Estimates for ideal, clean interfaces

surrogate r2SCAN+rVV10 run on cubic CdF2(111) with a tetragonal AgGaS2(101) overlayer finished: interface separation energy = 0.68 J/m^2
surrogate r2SCAN+rVV10 run on orthorhombic CaCl2(010) with a cubic MgSe2(100) overlayer finished: interface separation energy = 0.39 J/m^2
surrogate r2SCAN+rVV10 run on La(111) on top of Al2O3(0001) (corundum structure) (remark: this method failed a lab check: a work of adhesion's change between two substrates) finished: work of interfacial separation per unit area = 1.9 J/m^2
surrogate r2SCAN+rVV10 run on P63/mmc BaAgSb(10-10) on P4/mbm RbAlF4(001) finished: interface separation energy = 0.38 J/m^2
surrogate r2SCAN+rVV10 run on Im-3m Ta(100) on Pnma FeB(110) finished: interface separation energy = 4.91 J/m^2
surrogate r2SCAN+rVV10 run on Pbcn V2C(110) on P42/mnm IrO2(100) finished: interface separation energy = 5.95 J/m^2
surrogate r2SCAN+rVV10 run on orthorhombic FeAl6(100) with a hexagonal Cr2AlC(10-10) overlayer finished: interface separation energy = 2.14 J/m^2
surrogate r2SCAN+rVV10 run on RuAl(110) on top of Li2O(111) (antifluorite type) (remark: this method failed a lab check: a work of adhesion's change between two substrates) finished: work of interfacial separation per unit area = 0.72 J/m^2
surrogate r2SCAN+rVV10 run on CuZn(110) on CdF2(110) (fluorite structure) (remark: this method failed a lab check: a work of adhesion's change between two substrates) finished: work of interfacial separation per unit area = 1.13 J/m^2
surrogate r2SCAN+rVV10 run on Ni(001) on top of SiC(10−10) (4H structure) (remark: this method failed its lab check) finished: work of interfacial separation per unit area = 3.84 J/m^2
surrogate r2SCAN+rVV10 run on β-Ta2N(10-10) with a CsCl-type NdHg(110) overlayer finished: interface separation energy = 2.76 J/m^2
surrogate r2SCAN+rVV10 run on orthorhombic Zn2SnO4(001) [spinel (100)] with a tetragonal PbF4(001) overlayer finished: interface separation energy = 0.96 J/m^2